Machine-learning estimates, not calculations

1. BeO, Cl on the O site paired with a O vacancy [+1], wurtzite: ML-HSE06 migration barrier 5.13 eV
2. ZnO, As_i(+1), wurtzite: ML-predicted r2SCAN migration barrier 1.02 eV
3. hafnon, HfSiO4, P_O with a neighbouring V_O with charge -1: ML-estimated r2SCAN long-range migration barrier 4.12 eV
4. InGaZnO4 (P2/m), W migration by the interstitial mechanism, ordered crystalline, charge +3: ML-r2SCAN activation energy for migration 1.29 eV
5. AlN (P63mc), interstitial Ta diffusion, wurtzite, charge 0: ML-r2SCAN kinetic barrier to long-range diffusion 1.87 eV
6. rock-salt TiN, Cu_N-V_N pair: ML-predicted r2SCAN activation energy for migration 4.18 eV
7. C54 TiSi2, substitutional Be on the Si sublattice diffusing with a Si vacancy: ML-predicted r2SCAN migration barrier 0.95 eV
8. WS2 (P63/mmc), Cd migration by the interstitial mechanism, bulk 2H, charge 0: ML-estimated r2SCAN migration enthalpy 1.14 eV
9. InP (F-43m), interstitial Au diffusion, zinc-blende, charge +1: ML-r2SCAN hopping barrier for long-range diffusion 0.67 eV
10. HfO2, mobile interstitial Pd in charge state +2, monoclinic: ML-predicted r2SCAN migration barrier 3.62 eV
11. YF3 (Pnma), Sc_i, q = +3, orthorhombic: surrogate r2SCAN migration energy 1.88 eV
12. Ga2O3 (C2/m), Nb_Ga + V_Ga complex with charge -2, β-phase: ML-HSE06 activation energy for migration 2.5 eV
13. zinc-blende GaSb, Hf on Ga moving with a neighbouring V_Ga in charge state -2: ML-estimated r2SCAN rate-limiting migration barrier 1.98 eV
14. BN, Re_B–V_B pair in the -3 charge state, zinc-blende: estimated HSE06 migration barrier 3.78 eV
15. anatase TiO2, vacancy-mediated Cl_O (V_O partner) carrying total charge +1: ML-estimated r2SCAN hopping barrier for long-range diffusion 2.74 eV
16. fcc Ir, Ga_Ir + V_Ir complex: estimated r2SCAN long-range migration barrier 2.35 eV
17. GaAs, Fe interstitial carrying total charge 0, zinc-blende: ML-estimated r2SCAN energy barrier for diffusion (excluding formation) 0.52 eV
18. CdTe (F-43m), Mo in interstitial configuration in charge state +2, zinc-blende: ML-r2SCAN migration barrier 0.87 eV
19. ZnS (F-43m), interstitial Sb diffusion, zinc-blende, charge +3: surrogate r2SCAN rate-limiting migration barrier 1.31 eV
20. zinc-blende ZnTe, interstitially diffusing H [+1]: surrogate r2SCAN energy barrier for diffusion (excluding formation) 0.51 eV
21. ZrO2 (P42/nmc), -4 state of C_Zr bound to a nearest-neighbour Zr vacancy, tetragonal: estimated r2SCAN migration barrier 3.4 eV
22. Sc2O3, interstitial Hf in charge state +4, bixbyite: ML-estimated r2SCAN migration barrier 2.24 eV
23. ZnSe (F-43m), interstitial Fe atom [+2], zinc-blende: ML-predicted r2SCAN migration barrier 0.56 eV
24. GaN (P63mc), mobile interstitial Cr with charge +2, wurtzite: ML-estimated r2SCAN energy barrier for diffusion (excluding formation) 1.36 eV
25. Ge (Fd-3m), migration of interstitial bromine, diamond-cubic, charge -1: ML-predicted HSE06 migration barrier 1.24 eV
26. Al2O3 (R-3c), interstitial Re diffusion, corundum, charge +1: estimated HSE06 kinetic barrier to long-range diffusion 3.48 eV
27. cuprite Cu2O, Pd on interstitial sites in charge state +2: ML-estimated HSE06 long-range migration barrier 0.84 eV
28. WSe2, mobile interstitial Br [+1], bulk 2H: ML-HSE06 activation energy for migration 0.92 eV
29. CaF2, Pt interstitial in the 0 charge state, fluorite-type: ML-predicted r2SCAN long-range migration barrier 1.18 eV
30. bixbyite Y2O3, Y-site Mn with an adjacent Y vacancy [+1]: estimated HSE06 migration energy 2.88 eV
31. SnO, Pt on interstitial sites in the 0 charge state, tetragonal: ML-r2SCAN rate-limiting migration barrier 0.94 eV
32. 4H-SiC, -2 state of vacancy-assisted Ba on C sites (with V_C): surrogate r2SCAN migration barrier 4.32 eV